Rough figures, taken from calculations and perturbed at random

Compound, Symmetry, System, Theory, Remark, Result
zircon-type HfSiO4, -, Al on the Si site next to Ti in place of one Hf atom, approximate HSE06, -, transition level above valence band (+2/+1) 0.19 eV
β-Ga2O3, -, N at a site normally held by O and one Zn atom in place of a host Ga atom side by side, approximate HSE06, the host may rearrange around N_O–Zn_Ga(+4), transition level above valence band (+4/+3) -0.04 eV
cubic In2O3, -, "extra, interstitial H atom beside C in place of one O atom", approximate HSE06, -, ε(+1/-1) referenced to the valence band edge 2.5 eV
monoclinic HfO2, P21/c, complex of Sc replacing a Hf atom and a Si_Hf substitution, approximate HSE06, the host may rearrange around Sc_Hf–Si_Hf(+1), transition level for +2/+1 relative to the VBM -0.44 eV
rutile SnO2, -, complex of indium at a tin site and a zinc atom occupying a tin site, approximate HSE06, the host may rearrange around In_Sn–Zn_Sn(-1), thermodynamic charge transition level (-1/-2) from the valence band 1.63 eV
"Hf0.5Zr0.5O2 in hafnia's polar orthorhombic form, with Hf and Zr in alternate (001) planes", -, F_O-W_Hf pair, approximate HSE06, some electrons of F_O–W_Hf(-2) may be the host's own, transition level for -1/-2 relative to the VBM 4.85 eV
monoclinic ZrO2, P21/c, substitutional Ca on the Zr site and one C atom in place of a host O atom side by side, approximate HSE06, -, transition level above valence band (-2/-4) 3.56 eV
zinc-blende ZnSe, F-43m, Se vacancy as a nearest neighbour of a vacant Se site, approximate HSE06, -, transition level above valence band (+2/0) 1.58 eV